All results below come from a machine-learned surrogate that estimates what the named method would give; none is a calculation or measurement. Some random noise has been added.

The estimated r²SCAN functional places the separation energy per unit area (after relaxation, impurity kept on the side that minimizes the energy) for the interface between Ni (001) and baddeleyite-structured HfO$_2$ (001) containing magnesium at a dose of 1.1e15 cm^-2 (remark: not checked against measurements) at about 0.94 J/m².
Property: relaxed work of separation (cost per unit area of detaching the film, with the impurity on the more favourable face); system: the Al (111)-on-tetragonal zirconia-structured HfO$_2$ (101) interface carrying phosphorus impurities at 4.5e14 cm⁻² (remark: this method failed a lab check: a work of adhesion's change between two substrates); estimated r²SCAN+rVV10 value: about 1.0 J/m².
Question: For a layer of RuAl (110) on a substrate of YB$_2$ (10-11) with hydrogen at a coverage of 0.81 ML sandwiched between them (remark: not checked against measurements), what is the film-substrate work of separation (including relaxation, with the impurity remaining on the surface where it is more stable) in estimated r²SCAN? Answer: 1.6 J/m².
The entry for the Sn (100)/CoSi (110) boundary decorated with boron at a dose of 6.2e14 cm^-2 (remark: this method has passed no lab check, and failed one on pairs that react) records the estimated r²SCAN+rVV10 work of separation (relaxed separated slabs minus the joined interface, per unit area, with the impurity on its preferred side) as 1.2 J/m².
We consider the In (101)/tetragonal zirconia-structured HfO$_2$ (001) interface with 5.0 fluorine atoms per square nanometre (remark: this method failed a lab check: a work of adhesion's change between two substrates), for which the estimated r²SCAN+rVV10 work of adhesion (energy per area to part the interface into relaxed surfaces, leaving the impurity where the energy is lower) is 1.29 J/m².
The entry for the interface between NiAl (110) and HfN (001) containing 8.7 chlorine atoms per square nanometre (remark: this method has passed no lab check, and failed one on pairs that react) records the estimated r²SCAN+rVV10 work of separation after relaxation as 0.4 J/m².
For the relaxed separation work (lower of the values for leaving the impurity on the film or on the substrate) for CoAl (110) deposited over 1.3e15 atoms/cm² of titanium on Co-terminated CoSi (111) (remark: not checked against measurements), the estimated r²SCAN value is 4.1 J/m².
The estimated r²SCAN number for the relaxed separation energy per unit area of the Pd (001)/rutile-structured TiO$_2$ (110) interface after the addition of 0.95 ML of boron (remark: not checked against measurements) is 1.02 J/m².
For reference, the estimated r²SCAN+rVV10 relaxed interfacial work of separation for Co (0001) on Si$_2$N$_2$O (110) with fluorine at a coverage of 1/2 ML trapped beneath the film (remark: this method failed its lab check) is 1.2 J/m².
